At the ML-r2SCAN+rVV10 level, W(110) deposited on TaC(110) (rock salt type) (remark: this method failed a lab check) shows an ideal work of separation (W_sep) of 5.40 J m-2.

At the ML-DFT-r2SCAN level, PdRh6Sn in P4/mmm shows a bulk modulus B of 236 GPa.

At the ML-DFT-r2SCAN level, CrSi deposited on ZnO(0001) shows a specific interfacial energy of 0.37 J m-2.

At the ML-DFT-r2SCAN level, K₁₀Te₂S₃ in C222 shows an electron effective mass of 0.37 m₀.

At the ML-DFT-r2SCAN level, NiFe₂(10-10) in P6₃/mmc shows a surface formation energy of 2.28 J m-2.

According to ML-DFT-r2SCAN, a neutral Na vacancy in Na2VO2(AsO4) in C2/m (Na-rich) has a defect formation energy of 5.57 eV.

At the ML-DFT-r2SCAN level, W₃Sn on an a-ZrO₂ substrate (remark: a learned potential made the glass) shows an unrelaxed work of adhesion of 0.77 J m-2.

At the ML-DFT-r2SCAN level, crystalline Tc₃Al on an a-HfSiO₄ substrate, with 4.5 O/nm² at the interface (remark: a learned potential made the glass) shows an unrelaxed work of adhesion of 1.41 J m-2.

According to ML-r2SCAN+rVV10, TlDyCl4 in C2/c (remark: 4f levels left out) has an estimated bandgap of 4.34 eV.

At the ML-r2SCAN+rVV10 level, BL ScHI (remark: this method failed a lab check) shows an interfacial work of separation of 0.246 J m-2.

According to ML-DFT-HSE06, MnUO₄ in Cmmm has an estimated bandgap of 1.73 eV.

At the ML-DFT-r2SCAN level, CaCd₂O₃ in Immm shows a hole effective mass of 1.03 m₀.

At the ML-r2SCAN+rVV10 level, CdIn₂SnP₄(2 1 0) in I-42m shows a surface formation energy of 0.89 J m-2.

At the ML-DFT-r2SCAN level, Ba₃Ga₃PaGe₂O₁₄ in P321 shows an ion-clamped dielectric constant of 3.43.

At the ML model of a dielectric-dependent hybrid + SOC level, the junction between SrZrO₃ and Ba₀.₅Sr₀.₅ZrO₃, pseudomorphic on SrHf₀.₇₅Ti₀.₂₅O₃(001) (remark: this method failed a lab check) shows a valence band offset ΔE_v (positive if lower in the second layer) of -0.04 eV.

According to ML-r2SCAN+rVV10 with HSE06 band edges, Au(001) deposited on CaWO₄(001) (scheelite type) has a Φ_Bn of 1.71 eV.

At the ML-r2SCAN+rVV10 with HSE06 band edges level, P-4m2 AlGaAs2(112) [zincblende (110)] on P31c Si3N4(10-10) shows a valence band offset ΔE_v (positive if lower in the substrate) of 1.54 eV.

At the ML-DFT-r2SCAN level, β-Pb₃(VO₄)₂ shows an ε(0) of 31.9.

According to ML-DFT-PBEsol, NiZnBi in F-43m has a shear modulus of 31.9 GPa.

At the ML-r2SCAN+rVV10 with HSE06 band edges level, the ZrH₂(101)/CuAlTe₂(110) contact (remark: this method failed a lab check) shows a Φ_Bn of 1.13 eV.

At the ML-DFT-r2SCAN level, Ba6MgNi2W3O18 in I4/mmm shows a hole effective mass of 2.92 m₀.

At the ML model of a dielectric-dependent hybrid + SOC level, the junction between PbTiO₃ and Sr₀.₅Pb₀.₅TiO₃, pseudomorphic on Y₀.₅Bi₀.₅Al₀.₅Lu₀.₅O₃(001) (remark: this method failed a lab check) shows a valence band offset ΔE_v (positive if lower in the second layer) of 0.05 eV.

At the ML-r2SCAN+rVV10 with HSE06 band edges level, monolayer MoTe2 on Td-WTe2 (remark: this method failed a lab check) shows a Φ_Bn of 0.97 eV.

At the ML-DFT-r2SCAN level, Y₃CuGe₂(2 0 1) in C2/m shows an electron work function of 2.89 eV.

At the ML-r2SCAN+rVV10 with HSE06 band edges level, the Cd(0001)/SrS(100) contact (remark: this method failed a lab check) shows a Φ_Bn of 1.12 eV.

At the ML-DFT-r2SCAN level, K₄TiO₄ in P-1 (temperature: 300) shows an average LTC at 300 K excluding isotope scattering, from r2SCAN Boltzmann transport calculations of 1.15 W/(m K).

According to ML-HSE06 + SOC, the junction between InGaAs (In content 87.5%) and ZnTe, pseudomorphic on InAs(001) (remark: this method failed a lab check) has a valence band offset ΔE_v (positive if lower in the second layer) of 0.12 eV.

At the ML-DFT-r2SCAN level, LiZr₃TaCu in Pm shows a shear modulus of 35.9 GPa.

According to ML-DFT-PBEsol, Zn₃Te₂S in Imm2 has a shear modulus of 26.5 GPa.

According to ML-r2SCAN+rVV10, Os(0001) grown on In₄Se₃(010) (remark: this method failed a lab check) has a separation work of 1.59 J m-2.

At the ML model of a learned potential level, Si-Al-O-N glass (cation ratio Si:Al = 98:2, N/(N+O) = 0.06) shows a specific mass of 2.26 g/cc.

At the ML-DFT-r2SCAN level, Rb3Sb4O10(BO3) in P-1 shows an electron effective mass of 0.48 m₀.